Neural-network predictions for real and hypothetical materials (not first-principles results)

MoNi4 on AlSb(110) / ML-DFT-r2SCAN / interfacial energy σ: 0.44 J/m²
Cu8Fe8NbZr3Hf3 in R3m, no. 160 / ML-DFT-r2SCAN / predicted VBM–CBM gap: 0.00 eV
orthorhombic Mo2C(010) on a RhGaZnO4(11-20) (R3m) substrate / ML-r²SCAN+rVV10 with HSE06 band edges (remark: this method failed a lab check) / Schottky barrier to the conduction band: 0.91 eV
PrRbP4O12 in C2/c, no. 15 / ML-DFT-r2SCAN / me*: 0.54 mₑ